Estimates, from a fitted model

Moreover, WTl₂Br₆ has an ML-estimated ionization energy of 6.1 eV.